Surrogate-model predictions (not calculations):

ML-r²SCAN+rVV10 gives rhombohedral MgZnSe$_{2}$ (R3m) a hole mass of 0.9 m_e.
an ML model of a calculation of effective masses (r²SCAN on HSE06's structure, without spin-orbit coupling) gives Er2Si2O7 (Fd-3m) a mean hole mass of 2.1 mₑ.
ML-r²SCAN+rVV10 gives C7H9N3S (P21/c) an estimated band gap of 3.1 eV.
ML-r2SCAN predicts that a dilute Pt solute in Nb (Im-3m) has a heat of solution from its element of -1.9 eV.
ML-r²SCAN+rVV10 with HSE06 band edges gives Al3Sc(111) on Al2SiO5(001) (andalusite structure) an electron barrier of 3.0 eV.
ML-r2SCAN predicts that rhombohedral NaCuF$_{2}$ (01$\bar{1}$2) (R$\bar{3}$m) (from the bulk band edges) has an ionization potential of 4.5 eV.
ML-HSE06 + SOC gives the Hg$_{x}$Cd$_{1-x}$S (x = 0.4375)/Al$_{x}$Ga$_{1-x}$As (x = 0.125) interface, strained to GaAs$_{0.8125}$P$_{0.1875}$ (001) (remark: this method failed a lab check) an electron barrier from the first layer into the second of 1.1 eV.
ML-HSE06 + SOC gives the In$_{x}$Ga$_{1-x}$As (x = 0.3125)/AlAs interface, strained to GaSb (110) (remark: this method failed a lab check) a hole barrier from the first layer into the second of 0.4 eV.
ML-r2SCAN predicts that hexagonal PuIr$_{3}$B$_{2}$ (0001) (P6/mmm) has a surface energy of 2.3 J/m².
an ML model of a learned potential predicts that amorphous As$_{60}$Ga$_{25}$Te$_{8}$Si$_{7}$ has a density of 4.7 g/cm³.
ML-r2SCAN predicts that TeO3 (Im-3) has a static permittivity of 13.
ML-r2SCAN gives a-SiO$_{2}$/(Pa,Ba)O$_{x}$/a-HfO$_{2}$ (Pa:Ba = 75:25 in the interlayer) (remark: a learned potential made the glass; this method failed a lab check; the HfO2 is largely crystalline) a threshold shift of -0.46 V.
ML-r²SCAN with HSE06 band edges gives LaGe on ZnO(0001) (remark: this method failed a lab check) an electron barrier of -0.6 eV.
ML-r2SCAN gives CaPbMoO6 (P-31c) a bulk modulus of 97 GPa.
ML-r2SCAN gives monoclinic MgSc$_{6}$Hg$_{2}$Se$_{3}$S$_{9}$ (010) (C2/c) an ionization potential of 6.0 eV.
ML-r2SCAN gives the (13-3) surface of Sr3Mg2BeSi6O18 (Cc) a surface energy of 1.2 J/m².